Estimated by a model fitted to DFT

Pbcn FeAl3Si2(100) on Fm-3m NdTe(100) by surrogate r2SCAN+rVV10 -> work of separation per unit area 1.3 J/m2
Fm-3m GeTe(111) on P63/mmc GaS(0001) by surrogate r2SCAN+rVV10 -> work of separation per unit area 0.2 J/m2